Rough figures, taken from calculations and perturbed at random

Task: estimate the approximate DFT (r2SCAN) result for Au_i migration in HfO2 (Pca21) (polar orthorhombic, q=+3).
Answer: migration barrier (along [0 0 1]) 1.5 eV